# Properties predicted by machine learning for real and hypothetical materials

Calculations on the (112) facet of tetragonal YZnGa3 (I4mm, no. 107) with ML-RPBE yield a RPBE E_ad(CO) of -0.52 eV.